Machine-learning estimates, not calculations

Calculations on a complex of substitutional indium and an interstitial vanadium atom in diamond cubic silicon with surrogate HSE06 (remark: shallow levels aren't counted) yield a transition level above valence band (+1/0) of 0.85 eV. Calculations on the Be_i-Co_i pair in β-Ga2O3 with estimated HSE06 (remark: shallow levels aren't counted) yield a +4/+3 thermodynamic level (from VBM) of 1.93 eV. Calculations on In substituting for Si directly beside one Au atom in place of a host C atom in 3C-SiC (space group F-43m) with surrogate HSE06 yield a binding energy (positive if they attract) (Au_C(+1) + In_Si(-1) → Au_C–In_Si(0)) of 1.28 eV. With estimated HSE06, we obtain for Se replacing an O atom paired with interstitial O in α-Al2O3 (remark: shallow levels aren't counted) a E(0/-2) − E_VBM of 4.39 eV. Calculations on the Cu_Zr-S_O pair in monoclinic ZrO2 with estimated HSE06 (remark: shallow levels aren't counted) yield a thermodynamic +3/+1 level above the valence band of 1.88 eV. Calculations on a nearest-neighbor pair of Y on the Hf site and Re at a Hf site in baddeleyite-type HfO2 with surrogate HSE06 yield a binding energy (positive if they attract) (Re_Hf(0) + Y_Hf(-1) → Re_Hf–Y_Hf(-1)) of 0.08 eV. With ML-estimated r2SCAN, we obtain for interstitial Ba atoms with charge +2 in GaAs (space group F-43m) (zinc-blende) a kinetic barrier to long-range diffusion of 1.39 eV. With ML-HSE06, we obtain for an interstitial F atom with Hf substituting for Ga as its nearest neighbour in wurtzite GaN (space group P63mc) a neutral-state association energy of 3.55 eV. With ML-predicted r2SCAN, we obtain for migration of interstitial Mn in ZnTe (space group F-43m) (zinc-blende, charge +3) a rate-limiting migration barrier of 0.84 eV. With surrogate HSE06, we obtain for Pd interstitial with charge +2 in InP (space group F-43m) (zinc-blende) a migration barrier of 0.94 eV. Calculations on the 0 state of interstitially diffusing S in HfSiO4 (zircon-type) with ML-predicted HSE06 yield a migration barrier of 0.45 eV. With estimated HSE06, we obtain for Ag occupying one Ge site adjacent to interstitial Cl in Ge-I (remark: shallow levels aren't counted) a location of ε(0/-1) above the valence band edge of 0.46 eV. With surrogate HSE06, we obtain for a silver atom occupying a titanium site paired with indium in place of one strontium atom in antiferrodistortive SrTiO3 a stabilization energy of the pair in Ag_Ti(0) + In_Sr(+1) → Ag_Ti–In_Sr(+1) of 0.27 eV. Calculations on an As atom occupying a B site next to Se replacing an As atom in zinc-blende BAs with estimated HSE06 (remark: shallow levels aren't counted) yield a ε(+2/+1) referenced to the valence band edge of 0.18 eV. With estimated HSE06, we obtain for the nearest-neighbour configuration of the W_Zn substitutional defect and one Fe atom in place of a host In atom in InGaZnO4 (space group P2/m) (an ordered alloy) a neutral complex dissociation energy of 0.85 eV. Calculations on Al on Zn's site next to interstitial Zn in wurtzite ZnO (space group P63mc) with estimated HSE06 yield a binding energy at E_F = mid-gap of -1.08 eV.